| Formula | Space group | Case | Theory | Result |
|---|---|---|---|---|
| tetragonal In3AgZn2 | P4/mmm, tetragonal | - | ML-r2SCAN meta-GGA | bulk modulus K 60 GPa |
| (001) monoclinic In5As4P surface | P2_1, monoclinic | from the bulk band edges | ML-HSE06 hybrid DFT | VBM depth below vacuum 5.09 eV |